# Neural-network predictions for known or invented materials

Crystal & Symmetry & Method & Remark & Predicted band-gap energy [eV] \\
\hline
MoNbTa2S8 & Pmm2 & ML-HSE06 hybrid DFT & - & 0.00 \\
Au3Rb4Br & Im-3m & ML-DD-r²SCANH with spin-orbit coupling & - & 2.19 \\
Rb2Fr2Sb2O5 & Cm & ML-HSE06 hybrid DFT & - & 3.92 \\
Ti3Pb3Sr4O16 & C2 & ML-HSE06 hybrid DFT & - & 2.65 \\
Fr2CsGe2Br7 & C2/m & ML-HSE06 hybrid DFT & - & 1.67 \\
CaSrNI & R3m & ML-G0W0 with spin-orbit coupling & - & 3.58 \\
ZnGa2Te2S2 & P1 & ML-G0W0 with spin-orbit coupling & - & 2.53 \\
In3AgAs2Se2 & Fmm2 & ML-G0W0 with spin-orbit coupling & - & 0.34 \\
Ba4AgSb6Pd & Fmmm & ML-HSE06 hybrid DFT & - & 0.00 \\
Zn2SnF6 & P-31m & ML-HSE06 hybrid DFT & - & 4.64 \\
YCrO3 & Pc & ML-HSE06 hybrid DFT & - & 4.33 \\
SnCaLi2S4 & I-42m & ML-G0W0 with spin-orbit coupling & - & 4.21 \\
Cr4Sc4GaHf7O24 & I41/a & ML-HSE06 hybrid DFT & - & 1.19 \\
Sn3LaKSe5 & R3m & ML-HSE06 hybrid DFT & - & 1.33 \\
NbGa20Sc11O48 & F222 & ML-HSE06 hybrid DFT & - & 2.11 \\
Mo16YO44 & P1 & ML-GW (G₀W₀@HSE06) & - & 1.26 \\
BiCuO2 & P63/mmc & ML-HSE06 hybrid DFT & - & 1.69 \\
PbAg2SrCl3F3 & R-3 & ML-HSE06 hybrid DFT & - & 4.15 \\
CdDyCsS3 & Cmcm & ML-HSE06 hybrid DFT & 4f levels left out & 3.65 \\
GeSb2Se6 & R3 & ML-HSE06 hybrid DFT & - & 0.48 \\
Mg2CuBaSe4 & Cmcm & ML-HSE06 hybrid DFT & - & 0.00 \\
HfInNiS3 & P-1 & ML-HSE06 hybrid DFT & - & 0.90 \\
PtZr6Se2 & P-62m & ML-HSE06 hybrid DFT & - & 0.00 \\
Pa4Li3KO12 & Im-3 & ML-HSE06 hybrid DFT & - & 4.94 \\